Surrogate-model predictions

Compound	Theory	Remark	Work of separation W_sep [J/m²]
rhombohedral LiPb(10-11)/bcc Ta(100)	ML-predicted r2SCAN+rVV10	-	2.2
β-Ta2N(0001)/trigonal IrGe4(0001)	ML-predicted r2SCAN+rVV10	-	4.33
orthorhombic Pd3Te2(010)/cubic MnS(100)	ML-predicted r2SCAN+rVV10	this method failed a lab check: work of separation	0.95
Os(0001)/KMgF3(110) interface	ML-predicted r2SCAN+rVV10	this method failed a lab check: a work of adhesion's change between two substrates	0.56
Pnma Ir3Si4(100) on Fdd2 Sr3As4(010)	ML-predicted r2SCAN+rVV10	this method failed a lab check: work of separation	1.37
tetragonal Sn(100)/tetragonal K2MgH4(001)	ML-predicted r2SCAN+rVV10	this method failed a lab check: work of separation	0.37
hexagonal TiB2(0001)/cubic LuRh2(110)	ML-predicted r2SCAN+rVV10	-	5.32
monoclinic TiO(001)/chalcopyrite AgGaTe2(110)	ML-predicted r2SCAN+rVV10	this method failed a lab check: work of separation	1.62
P63/mmc TiSe(10-10) on P21/c HfO2(10-1)	ML-predicted r2SCAN+rVV10	this method failed a lab check: work of separation	1.25
MAX-phase Ti2GaN(0001)/tetragonal LaOF(101)	ML-predicted r2SCAN+rVV10	this method failed a lab check: work of separation	1.37
B2 TbMg(111)/orthorhombic TcP3(100)	ML-predicted r2SCAN+rVV10	this method failed a lab check: work of separation	2.92
rhombohedral ZnSnF6(01-12)/monoclinic Sr2B2O5(101)	ML-predicted r2SCAN+rVV10	-	0.58
I41md NbP(103) on P-6m2 MoC(10-10)	ML-predicted r2SCAN+rVV10	-	3.04
Fd-3m TiW(110) [bcc (110)] on Pmmn Ag3Sn(001)	ML-predicted r2SCAN+rVV10	-	2.94
hexagonal LaZn5(0001)/L12 VRh3(110)	ML-predicted r2SCAN+rVV10	-	3.94
Y(0001) on Ti2N(111) (anti-rutile structure)	ML-predicted r2SCAN+rVV10	this method has passed no lab check, and failed one on pairs that react	2.53
Fm-3m Pt(111) on C2/c NdNbO4(010)	ML-predicted r2SCAN+rVV10	this method failed a lab check: work of separation	1.03
Cmcm HfGe2(001) on P-3m1 Ag2F(10-10)	ML-predicted r2SCAN+rVV10	-	1.86
rhombohedral BaGeF6(01-12)/zircon-type YVO4(100)	ML-predicted r2SCAN+rVV10	-	0.47
Pnma YCuS2(001) on R-3m CdCl2(0001)	ML-predicted r2SCAN+rVV10	-	0.21
cubic Co2MnSi(110)/tetragonal ZnF2(110)	ML-predicted r2SCAN+rVV10	this method failed a lab check: work of separation	0.75
tetragonal Zr3GeO8(001)/tetragonal Sr4As2O(001)	ML-predicted r2SCAN+rVV10	-	1.11
hexagonal Mo2GaC(0001)/fluorite-type NiSi2(110)	ML-predicted r2SCAN+rVV10	-	4.39
rock-salt HoS(100)/pyrochlore La2Sn2O7(100)	ML-predicted r2SCAN+rVV10	this method failed a lab check: work of separation	1.91